compound & symmetry & case & functional & remark & result \\
\hline
Ag$_{4}$SiO$_{4}$ & P4$_{2}$/n, tetragonal & C substituting for O & ML-r2SCAN with HSE06 band edges & further charges may be stable & trap level E$_{t}$ − E$_{v}$ (+/0) 0.66 eV \\
amorphous Si$_{6}$As$_{17}$Se$_{77}$ & - & - & ML-r2SCAN+D3 & a learned potential made the glass & ΔE$_{f}$ -0.04 eV/atom \\
(10$\bar{1}$) BaSiNiTeO$_{6}$ surface & C2/c, monoclinic & from the bulk band edges & ML-r2SCAN meta-GGA & - & IP 5.92 eV \\
K2Ag2GeS4 & Fddd & Ag migration by the vacancy mechanism, charge: 1, path: the easiest & ML-HSE06 on a learned potential's paths & - & migration energy 0.79 eV \\
Sr$_{4}$Mg$_{3}$Ag & P4/mmm, tetragonal & - & ML-r2SCAN meta-GGA & - & modulus of rigidity (G) 12.8 GPa \\
YCuNi10O2 & P-42m & (110) surface & ML-r2SCAN meta-GGA & - & surface energy 1.80 J/m^2 \\
Ba$_{8}$NbPb$_{2}$O$_{14}$ & P2$_{1}$/m, monoclinic & - & ML-r2SCAN meta-GGA & - & incompressibility 82 GPa \\
amorphous Se31Si10S59 & - & - & ML-r2SCAN+D3 & a learned potential made the glass & ΔE$_{f}$ -0.12 eV/atom \\